{"formula": "Al2Fe2Sb2O9", "sg": "#55", "xc": "ML-r2SCAN+U shifted to the HSE06 gap", "refractive index at 589 nm (along c)": 2.09}
{"formula": "Zn9In2Zr3", "sg": "#71", "xc": "ML-r2SCAN meta-GGA", "daylight through a 10 nm film [%]": 24.3}
{"formula": "ScPd2Ga on Si(001), with segregated La", "xc": "ML-r2SCAN with HSE06 band edges", "remark": "this method failed a lab check", "hole barrier [eV]": 0.83}
{"formula": "Ba2PdGe3Sn4", "sg": "#11", "xc": "ML-r2SCAN meta-GGA", "highest plasma frequency [eV]": 4.36}
{"formula": "V2Pt3", "sg": "#72", "xc": "ML-r2SCAN meta-GGA", "mean interband ε2 from 800 to 2500 nm": 48.6}
{"formula": "VYSbO6", "sg": "#15", "xc": "ML-r2SCAN+U shifted to the HSE06 gap", "birefringence at 589 nm": 0.192}
{"formula": "La7Mg", "sg": "Fm-3m", "xc": "ML-r2SCAN meta-GGA", "interband ε2 (3 eV)": 6.99}
{"formula": "AgGe12Ir9Au2", "sg": "#119", "xc": "ML-r2SCAN meta-GGA", "estimated band gap with spin-orbit coupling [eV]": 0.00}
{"formula": "ScSi2", "sg": "I4/mmm", "xc": "ML-r2SCAN meta-GGA", "states at Fermi level [per eV per atom]": 0.411}
{"formula": "Y3Ga2Cu27Si3Ge3", "sg": "Pmm2", "xc": "ML-r2SCAN meta-GGA", "least unscreened plasma energy over polarisations [eV]": 3.21}
{"formula": "Al2CoY3Mg3", "sg": "#189", "xc": "ML-r2SCAN meta-GGA", "elastic constant (C33) [GPa]": 81}
{"formula": "CdBaSiS4", "sg": "#40", "case": "at 300 K", "xc": "ML-r2SCAN meta-GGA", "lattice thermal conductivity [W/(m K)]": 1.65}
{"formula": "PrNd2Mn12Bi6", "sg": "P6/mmm", "xc": "ML-r2SCAN meta-GGA", "mean sound speed [km/s]": 2.23}
{"formula": "Ga2Ca5Se4S5", "sg": "#4", "case": "at 300 K", "xc": "ML-r2SCAN+rVV10", "median free path (heat carriers) [nm]": 16.5}
{"formula": "CaTe", "sg": "#225", "xc": "ML-r2SCAN+rVV10", "vibrational free energy (100 K) [meV/atom]": 16.9}
{"formula": "C18H17N3O", "sg": "#4", "xc": "ML-r2SCAN+rVV10 shifted to the HSE06 gap", "birefringence at 589 nm": 0.31}